Surrogate-model predictions

formula  symmetry  system  method  result
rhombohedral LaAlO3  -  -1 state of Sb atom at an interstitial site  estimated HSE06  rate-limiting migration barrier 0.87 eV
θ-Al2O3  -  -1 state of Nb on Al moving with a neighbouring V_Al  ML-r2SCAN  migration barrier 2.78 eV
ZnTe  -  vacancy-mediated Ag_Zn (V_Zn partner) carrying total charge -1, zinc-blende  surrogate r2SCAN  migration energy 1.32 eV
BAs  -  0 state of Ag in interstitial configuration, zinc-blende  estimated r2SCAN  diffusion barrier 1.04 eV
zinc-blende GaAs  -  -4 state of Ta substituting Ga and migrating via a Ga vacancy  ML-r2SCAN  migration enthalpy 2.09 eV
HfO2  Pca21  interstitial C, q = 0, polar orthorhombic  surrogate HSE06  activation energy for migration 1.51 eV
Si  Fd-3m  zinc migration by the vacancy mechanism, diamond-cubic, on Si's site, paired with a vacancy of Si, charge 0  ML-HSE06  migration barrier 1.51 eV
CdTe  -  Hf interstitial carrying total charge +2, zinc-blende  ML-estimated r2SCAN  long-range migration barrier 1.3 eV
YOF  R-3m  migration of interstitial N, rhombohedral, charge +3  ML-estimated r2SCAN  activation energy for migration 1.3 eV
SrTiO3  I4/mcm  In on interstitial sites carrying total charge +1, tetragonal  ML-HSE06  migration barrier 1.05 eV
AlN  -  Pd interstitial in the +2 charge state, wurtzite  ML-predicted r2SCAN  diffusion barrier 1.45 eV
SiC  F-43m  mobile interstitial Mg in the 0 charge state, 3C  ML-estimated r2SCAN  long-range migration barrier 2.09 eV
TiO2  I41/amd  Ta(i) carrying total charge +3, anatase  ML-predicted r2SCAN  hopping barrier for long-range diffusion 1.66 eV
ZrO2  -  interstitial Co atom in charge state +1, monoclinic  surrogate r2SCAN  rate-limiting migration barrier 2.65 eV
SnO2  P42/mnm  interstitial Fe [+2], rutile  surrogate r2SCAN  long-range migration barrier 0.55 eV
bixbyite Sc2O3  -  interstitially diffusing Sb, q = +5  ML-HSE06  kinetic barrier to long-range diffusion 2.42 eV